Surrogate-model predictions (not first-principles results)

Sc vacancy (v_Sc) diffusion in Sc8PTe4S3 (R-3m) (path: the easiest) was studied in ML-r2SCAN+rVV10 on a learned potential's paths, where its migration barrier Em equals 1.76 eV.

Within ML-r2SCAN on a learned potential's paths, interstitial Ge (Ge_i) diffusion in palladium monogermanide (PdGe) (P213) (path: the easiest) is found to have a migration barrier Em of 0.17 eV.

Eu vacancy (v_Eu) diffusion in Eu2OSe2 (P4/nmm) (ion charge: 3, path: the easiest) was studied in ML-r2SCAN+rVV10 on a learned potential's paths, where its migration barrier Em equals 1.57 eV.

Zn migration by the vacancy mechanism in Hg3ZnS4 (I-42m) (charge: 2, path: the easiest) was studied in ML-HSE06 on a learned potential's paths, where its migration barrier Em equals 1.27 eV.

Mg migration by the vacancy mechanism in TaMg2 (P6/mmm) (path: the easiest) was studied in ML-r2SCAN on a learned potential's paths, where its migration barrier Em equals 0.38 eV.

Within ML-r2SCAN on a learned potential's paths, vanadium vacancy (Va_V) diffusion in ZrVSn (P4/nmm) (path: the easiest) is found to have a migration barrier Em of 1.19 eV.

N vacancy (v_N) diffusion in YGa4N5 (Cmc21) (ion charge: -3, path: the easiest) was studied in ML-HSE06 on a learned potential's paths, where its migration barrier Em equals 1.46 eV.

Within ML-r2SCAN on a learned potential's paths, interstitial Na (Na_i) diffusion in NaCaP3O9 (P-6c2) (ion charge: 1, path: the easiest) is found to have a migration barrier Em of 0.85 eV.

Ta migration by the interstitial mechanism in Cs3TaP8 (C2) (charge: 2, path: the easiest) was studied in ML-r2SCAN on a learned potential's paths, where its migration barrier Em equals 1.01 eV.

Within ML-HSE06 on a learned potential's paths, interstitial Sn (Sn_i) diffusion in ZnSnP14 (Pnma) (ion charge: 2, path: the easiest) is found to have a migration barrier Em of 0.61 eV.

Within ML-r2SCAN on a learned potential's paths, interstitial Ba (Ba_i) diffusion in Ba2Ta6O15(RuO3)2 (C2/m) (ion charge: 2, path: the easiest) is found to have a migration barrier Em of 3.74 eV.

Al migration by the vacancy mechanism in TlGa2AlAs4 (I-4) (charge: 3, path: the easiest) was studied in ML-HSE06 on a learned potential's paths, where its migration barrier Em equals 2.05 eV.